Formula	Space group	System	Method	Remark	Result
Cs2Th2S5	Cmce	-	ML-r2SCAN+rVV10	-	predicted band-gap energy 1.55 eV
film of Ti5Si4(001) on LaYO3(001)	-	-	ML-r2SCAN+rVV10	this method failed a lab check	interface separation energy 2.18 J/m^2
amorphous In-Ta-O (cation ratio In:Ta = 80:20)	-	-	ML-r2SCAN+rVV10	a learned potential made the glass	volumetric mass density 7.26 g cm⁻³
CsW2(NO2)F14	P-1	-	ML-hybrid DFT (HSE06)	-	predicted band-gap energy 5.76 eV
Ca2V2O7(100) on a BaO(100) substrate	-	-	ML-r2SCAN+rVV10 with HSE06 band edges	-	Ev(Ca2V2O7) - Ev(BaO) -2.77 eV
KHg4Ga5S12	P1	-	ML-r2SCAN+rVV10	-	predicted band-gap energy 1.80 eV
Ca3Pb(CO3)4	P-4	temperature: 300	ML-DFT (r2SCAN)	-	directionally averaged lattice thermal conductivity κl at 300 K for a monoisotopic composition (Peierls–Boltzmann equation, r2SCAN) 1.02 W m-1 K-1
cubic GeTe(110) on a MoO3(100) substrate	-	-	ML-r2SCAN+rVV10 with HSE06 band edges	-	Ev(GeTe) - Ev(MoO3) 3.15 eV
BeAlBO4	R3	-	ML-r2SCAN, quasi-harmonic to first order	-	direction-averaged linear expansion coefficient αL(300 K) computed with the r2SCAN functional 2.5 ppm/°C
In5Mg	C2/m	-	ML-DFT (r2SCAN)	-	unscreened plasma frequency 8.70 eV
Co2Al9(001)/CaAgP(10-10) stack	-	-	ML-r2SCAN+rVV10 with HSE06 band edges	this method failed a lab check	electron barrier height 0.01 eV
Sr3Mn6Cr2O12	Pnma	at 300 kelvin	ML-r2SCAN+U	-	lattice thermal conductivity κ_pure of isotopically pure material 2.61 W m-1 K-1
ZrIn3Co3SnRu	F-43m	-	ML-hybrid DFT (HSE06)	-	predicted band-gap energy 0.00 eV
YBrF2	Cmcm	-	ML-DFT (r2SCAN)	-	CBM effective mass 1.32 m_e
film of Na(110) on LiO(10-12)	-	-	ML-r2SCAN+rVV10	this method failed a lab check	interface separation energy 2.71 J/m^2
Ta2Zn3(310) surface	P4/m	-	ML-DFT (r2SCAN)	-	WF 4.34 eV